MgNiAl3 (Pnma) | ML-DFT-r2SCAN | LSPR quality factor −ε′/ε″ (λ = 633 nm): 0.33
Mg4NiZn3 (P4/mmm) | ML-DFT-r2SCAN | LSPR quality factor −ε′/ε″ (λ = 633 nm): 1.43
SrCaNi3 (#156) | ML-DFT-r2SCAN | LSPR quality factor −ε′/ε″ (λ = 633 nm): 0.39
Ca4Sn8Ir3Au9 (#191) | ML-DFT-r2SCAN | LSPR quality factor −ε′/ε″ (λ = 633 nm): 0.29
Mg2Pd5Al2 (#12) | ML-DFT-r2SCAN | LSPR quality factor −ε′/ε″ (λ = 633 nm): 0.84
CaAl2Zn2Si2Ni2Pd (#25) | ML-DFT-r2SCAN | LSPR quality factor −ε′/ε″ (λ = 633 nm): 0.12
Sc3Ga11 (Immm) | ML-DFT-r2SCAN | LSPR quality factor −ε′/ε″ (λ = 633 nm): 0.28
Hf3NiZnCuAl3 (#174) | ML-DFT-r2SCAN | LSPR quality factor −ε′/ε″ (λ = 633 nm): 0.02
Ca6Zr2NiGe2Rh9 (P4/mmm) | ML-DFT-r2SCAN | LSPR quality factor −ε′/ε″ (λ = 633 nm): 0.22
Ca3Zn4Au4 (#71) | ML-DFT-r2SCAN | LSPR quality factor −ε′/ε″ (λ = 633 nm): 1.16
Sc4Ir5Al (#123) | ML-DFT-r2SCAN | LSPR quality factor −ε′/ε″ (λ = 633 nm): 0.43
CrMnB4 (#191) | ML-DFT-r2SCAN | LSPR quality factor −ε′/ε″ (λ = 633 nm): 0.05
Y2CaZn9 (#166) | ML-DFT-r2SCAN | LSPR quality factor −ε′/ε″ (λ = 633 nm): 0.90
Sr2NiPd3Sc4 (P-4m2) | ML-DFT-r2SCAN | LSPR quality factor −ε′/ε″ (λ = 633 nm): 0.42
Ag2Au5Mg (#55) | ML-DFT-r2SCAN | LSPR quality factor −ε′/ε″ (λ = 633 nm): 3.49
Ti2Ni9Ru (P4/mmm) | ML-DFT-r2SCAN | LSPR quality factor −ε′/ε″ (λ = 633 nm): 0.12
LaGaCu2B2Ru (#6) | ML-DFT-r2SCAN | LSPR quality factor −ε′/ε″ (λ = 633 nm): 0.05
YLi2ZnAl (#119) | ML-DFT-r2SCAN | LSPR quality factor −ε′/ε″ (λ = 633 nm): 0.41
Ba11Bi2Sb2Ir2Pd2 (#63) | ML-DFT-r2SCAN | LSPR quality factor −ε′/ε″ (λ = 633 nm): 0.00
La3Hf2Sc6Ti4Rh3 (P4/mmm) | ML-DFT-r2SCAN | LSPR quality factor −ε′/ε″ (λ = 633 nm): 0.16
Hf2PdGa2 (#127) | ML-DFT-r2SCAN | LSPR quality factor −ε′/ε″ (λ = 633 nm): 0.00
Y2NiRh3Ga4 (#115) | ML-DFT-r2SCAN | LSPR quality factor −ε′/ε″ (λ = 633 nm): 0.35
Ni3Ag6Te2Se4 (#147) | ML-DFT-r2SCAN | LSPR quality factor −ε′/ε″ (λ = 633 nm): 0.07
Y3Hg9In2 (#71) | ML-DFT-r2SCAN | LSPR quality factor −ε′/ε″ (λ = 633 nm): 0.40
Y3Pd2Ga9 (#71) | ML-DFT-r2SCAN | LSPR quality factor −ε′/ε″ (λ = 633 nm): 0.03
CaMg4Zr2Cu6 (R3) | ML-DFT-r2SCAN | LSPR quality factor −ε′/ε″ (λ = 633 nm): 0.34
Hf3Sc3B3Mo3C7 (I4mm) | ML-DFT-r2SCAN | LSPR quality factor −ε′/ε″ (λ = 633 nm): 0.01
Li4La2Mn3Zn4Si (Pmm2) | ML-DFT-r2SCAN | LSPR quality factor −ε′/ε″ (λ = 633 nm): 0.23
YMg8Ni4 (#139) | ML-DFT-r2SCAN | LSPR quality factor −ε′/ε″ (λ = 633 nm): 0.23
Co4Tc3PtRh2 (Cm) | ML-DFT-r2SCAN | LSPR quality factor −ε′/ε″ (λ = 633 nm): 0.20
Mg2CdTl (#216) | ML-DFT-r2SCAN | LSPR quality factor −ε′/ε″ (λ = 633 nm): 1.21
Zn4Sc2Bi5 (#10) | ML-DFT-r2SCAN | LSPR quality factor −ε′/ε″ (λ = 633 nm): 0.13